Learned estimates of DFT results for real and hypothetical materials (not first-principles results).

With ML-r²SCAN, we obtain for a-Sb20Ge15Se61Te4 (remark: a learned potential made the glass) a static k value of 15.3.
With ML-HSE06 + spin-orbit coupling, we obtain for the In0.1875Al0.125Ga0.6875As/Ge0.125Si0.875 heterojunction, pseudomorphic on Ge(001) (remark: this method failed a lab check) a conduction-band edge of the second layer above that of the first layer of -0.54 eV.
Calculations on Zn3Hf on amorphous ZrO2 with 4.5 O/nm² between them with ML-r²SCAN (remark: a learned potential made the glass) yield an ideal work of separation with unrelaxed surfaces of 3.75 J m-2.
With ML-r2SCAN+rVV10, we obtain for a-Ta62N38 (ρ = 2.601 g/cm³) (remark: a learned potential made the glass) an elastic modulus (E) of 288 GPa.
Calculations on hexagonal In4Nb6N9 [No. 187] with ML-r2SCAN+rVV10 yield an incompressibility of 178 GPa.
Calculations on PtGe2 deposited on AlAs(110) with ML-r2SCAN with HSE06 band edges (remark: this method failed a lab check) yield an electron barrier height of 1.06 eV.
With ML-r2SCAN+rVV10 with HSE06 band edges, we obtain for interstitial Ca (Ca_i) in orthorhombic Sr2CaTe3 [No. 19] (in the growth regime where the defect forms most readily) (remark: further charges may be stable) a defect formation energy with E_F halfway between the VBM and CBM of 1.08 eV.
Calculations on the Ga0.75Al0.25P/AlP0.875As0.125 heterojunction, pseudomorphic on GaAs(001) with ML-HSE06 + spin-orbit coupling (remark: this method failed a lab check) yield a conduction-band edge of the second layer above that of the first layer of -0.26 eV.
Calculations on iodine in aluminum at 550 K with ML-r²SCAN yield a grain boundary segregation free energy of -1.79 eV.
With ML-r2SCAN+rVV10 with HSE06 band edges, we obtain for Hf(0001) on YVO4(110) (zircon structure) an electron barrier height of 0.33 eV.
With ML-r2SCAN+rVV10, we obtain for orthorhombic CsAgHfSe2S [No. 62] an isotopically pure average lattice thermal conductivity at 300 K (r2SCAN, BTE) of 1.17 W m⁻¹ K⁻¹.
Calculations on rhombohedral Ba2ScTaS6 [No. 166] with ML-r²SCAN yield an average linear thermal expansion coefficient at 300 K of 16.1 ppm/°C.
Calculations on a (10-12)-oriented surface of trigonal Rb2Y2TeS3 [No. 156] (from the bulk band edges) with ML-HSE yield a VBM depth below vacuum of 4.06 eV.
Calculations on a (001)-oriented surface of orthorhombic CoZn2Al4 [No. 63] with ML-r²SCAN yield a work function of 4.28 eV.
Calculations on the Fd-3m Ge(110)/P21/m V2O5(001) heterointerface, fit 2 with ML-r2SCAN+rVV10 with HSE06 band edges yield a valence-band edge of the film above that of the substrate of 2.38 eV.
Calculations on W incorporated on the Nb sublattice (W_Nb) in orthorhombic MgNb2O6 [No. 60] with ML-r2SCAN with HSE06 band edges (remark: further charges may be stable) yield an ε(0/+1) − E_v of 3.92 eV.